Surrogate-model predictions

Formula	Symmetry	Case	Theory	Remark	Result
rutile TiO2	-	chlorine-aluminum pair (Cl_O–Al_Ti)	ML-estimated HSE06	shallow levels aren't counted	E(+2/0) - E_VBM 0.53 eV
tetragonal rutile SnO2	-	iron-calcium pair (Fe_Sn–Ca_Sn)	estimated HSE06	shallow levels aren't counted	E(−1/−2) - E_VBM 1.99 eV
zinc selenide ZnSe	-	carbon-aluminum pair (C_Se–Al_Zn)	ML-HSE06	shallow levels aren't counted	E(+1/0) - E_VBM 0.08 eV
monoclinic HfO2	P21/c	Nb on Hf's site next to Zr on Hf's site	estimated HSE06	shallow levels aren't counted	E(+1/0) - E_VBM 3.75 eV
3C-SiC	F-43m	In on C's site next to Ni on C's site	estimated HSE06	shallow levels aren't counted	E(+1/0) - E_VBM 1.22 eV
monoclinic Ga2O3	-	vacancy-selenium pair (V_Ga–Se_O)	ML-estimated HSE06	shallow levels aren't counted	E(+5/+4) - E_VBM 1.09 eV
wurtzite GaN	P63mc	Li on Ga's site next to Nb on Ga's site	ML-predicted HSE06	shallow levels aren't counted	E(+1/0) - E_VBM 0.36 eV
Si2N2O	Cmc21	Be on Si's site next to interstitial Be	ML-predicted HSE06	shallow levels aren't counted	E(0/−2) - E_VBM 5.53 eV
ordered Hf0.5Zr0.5O2	Pc	magnesium-beryllium pair (Mg_Hf–Be_Hf), modeled as an ordered alloy	ML-HSE06	shallow levels aren't counted	E(−1/−2) - E_VBM 1.53 eV
alpha-Al2O3	-	carbon-bromine pair (C_i–Br_O)	surrogate HSE06	shallow levels aren't counted	E(0/−1) - E_VBM 4.98 eV
CuAu-I ordered In0.5Ga0.5As	-	tellurium-oxygen pair (Te_As–O_As), modeled as an ordered alloy	ML-HSE06	shallow levels aren't counted	E(+2/0) - E_VBM 0.53 eV
cubic diamond (C)	-	chromium-aluminum pair (Cr_i–Al_C)	ML-predicted HSE06	shallow levels aren't counted	E(+1/0) - E_VBM 3.06 eV
aluminum nitride AlN	-	lanthanum-arsenic pair (La_Al–As_N)	surrogate HSE06	shallow levels aren't counted	E(+4/+3) - E_VBM 0.36 eV
argutite (GeO2)	-	tantalum-silver pair (Ta_Ge–Ag_Ge)	ML-HSE06	shallow levels aren't counted	E(0/−1) - E_VBM 1.17 eV
h-BN	P6_3/mmc	silicon-lanthanum pair (Si_N–La_B)	ML-HSE06	shallow levels aren't counted	E(+4/+3) - E_VBM 0.35 eV
bixbyite In2O3	Ia-3	titanium-sulfur pair (Ti_In–S_O)	ML-HSE06	shallow levels aren't counted	E(+3/+1) - E_VBM 1.35 eV
monoclinic ZrO2	-	niobium-indium pair (Nb_Zr–In_Zr)	estimated HSE06	shallow levels aren't counted	E(−1/−2) - E_VBM 4.63 eV
α-quartz SiO2	P3221	Mg on Si's site next to P on O's site	ML-estimated HSE06	shallow levels aren't counted	E(+1/0) - E_VBM 3.67 eV
magnesium oxide MgO	-	fluorine-sulfur pair (F_i–S_O)	ML-predicted HSE06	shallow levels aren't counted	E(+3/+2) - E_VBM 0.72 eV
2H-WS2	-	vacancy-zinc pair (V_S–Zn_W)	estimated HSE06	shallow levels aren't counted	E(−1/−2) - E_VBM 1.04 eV
Si	-	oxygen-manganese pair (O_i–Mn_i)	ML-predicted HSE06	shallow levels aren't counted	E(+2/+1) - E_VBM 0.2 eV
gallium arsenide GaAs	-	molybdenum-chlorine pair (Mo_Ga–Cl_As)	ML-HSE06	shallow levels aren't counted	E(+2/+1) - E_VBM 0.38 eV
alpha-BeO	-	nitrogen-lithium pair (N_O–Li_Be)	ML-predicted HSE06	shallow levels aren't counted	E(+2/+1) - E_VBM 1.32 eV
zincblende Si0.5Ge0.5	F-43m	beryllium-tin pair (Be_i–Sn_Ge), modeled as an ordered alloy	surrogate HSE06	shallow levels aren't counted	E(+2/0) - E_VBM 0.33 eV